Estimates for ideal, clean interfaces

surrogate r²SCAN+rVV10 gives hexagonal NbB<sub>2</sub>(0001) grown on tetragonal WSi<sub>2</sub>(001) a work of separation per unit area of 4.9 J m⁻². surrogate r²SCAN+rVV10 gives monoclinic TaS<sub>3</sub>(10-1) grown on rhombohedral RbHoS<sub>2</sub>(10-14) (remark: this method failed a lab check: work of separation) a work of separation per unit area of 0.3 J m⁻². surrogate r²SCAN+rVV10 gives cubic Ca(100) grown on cubic LaTe(100) a work of separation per unit area of 0.7 J m⁻². surrogate r²SCAN+rVV10 predicts that cubic GaSb(100) grown on orthorhombic Cs<sub>2</sub>P<sub>3</sub>(111) has a work of separation per unit area of 0.5 J m⁻². surrogate r²SCAN+rVV10 gives C11b TaNi<sub>2</sub>(001) grown on face-centered cubic Rh(111) a work of separation per unit area of 5 J m⁻².